Surrogate-model predictions

| Formula | Space group | Case | Method | Remark | Transition level (+1/-3) above E$_v$ [eV] |
|---|---|---|---|---|---|
| monoclinic HfO2 | P21/c | B on Hf's site next to C on O's site | ML-predicted hybrid DFT (HSE06) | shallow levels aren't counted | 3.73 |